Machine-learning estimates, not calculations

## V(110) on top of SiO2(0001) (quartz structure)
estimated r2SCAN+rVV10 results
remark: this method failed a lab check: a work of adhesion's change between two substrates
ideal work of separation: 0.31 J/m2

## Im-3m W(100) on Fm-3m ThN(111)
estimated r2SCAN+rVV10 results
ideal work of separation: 4.08 J/m2

## cubic Ca(111) on an orthorhombic Fe3C(010) substrate
estimated r2SCAN+rVV10 results
ideal work of separation: 2.24 J/m2

## cubic NiAl(110) on a cubic ZrIr3(111) substrate
estimated r2SCAN+rVV10 results
ideal work of separation: 4.09 J/m2

## P43212 Y2Ge2O7(100) on Pnma SrZnO2(101)
estimated r2SCAN+rVV10 results
ideal work of separation: 1.34 J/m2

## cubic NbRh3(100) on a tetragonal Cu2CdSiTe4(001) substrate
estimated r2SCAN+rVV10 results
remark: this method failed a lab check: work of separation
ideal work of separation: 2.47 J/m2

## I4/mcm Mo5Si3(101) on P63/mmc NiAs(10-10)
estimated r2SCAN+rVV10 results
ideal work of separation: 3.03 J/m2

## cubic YRh2(100) on a rhombohedral CdCN2(01-12) substrate
estimated r2SCAN+rVV10 results
remark: this method failed a lab check: work of separation
ideal work of separation: 1.62 J/m2

## Cu3Au(111) on top of Al-terminated AlB2(0001) (aluminium diboride type)
estimated r2SCAN+rVV10 results
remark: this method has passed no lab check, and failed one on pairs that react
ideal work of separation: 3.09 J/m2

## cubic PtIn2(111) on a rhombohedral NiTiO3(0001) substrate
estimated r2SCAN+rVV10 results
remark: this method failed a lab check: work of separation
ideal work of separation: 1.44 J/m2

## tetragonal HfSiS(001) on a cubic BaMoO3(100) substrate
estimated r2SCAN+rVV10 results
ideal work of separation: 1.03 J/m2

## tetragonal Ta2Si(112) on a cubic HgF2(111) substrate
estimated r2SCAN+rVV10 results
remark: this method failed a lab check: work of separation
ideal work of separation: 3.52 J/m2

## R-3c Ni3C(11-23) on Fm-3m CaF2(111)
estimated r2SCAN+rVV10 results
remark: this method failed a lab check: work of separation
ideal work of separation: 0.61 J/m2

## rhombohedral Ti8C5(01-12) on a tetragonal ZnSnSb2(100) substrate
estimated r2SCAN+rVV10 results
remark: this method failed a lab check: work of separation
ideal work of separation: 1.91 J/m2

## orthorhombic NbB(010) on a rhombohedral CaCN2(01-12) substrate
estimated r2SCAN+rVV10 results
remark: this method failed a lab check: work of separation
ideal work of separation: 1.18 J/m2

## rhombohedral LaCuO3(01-12) on a cubic NaCl(110) substrate
estimated r2SCAN+rVV10 results
remark: this method failed a lab check: work of separation
ideal work of separation: 0.65 J/m2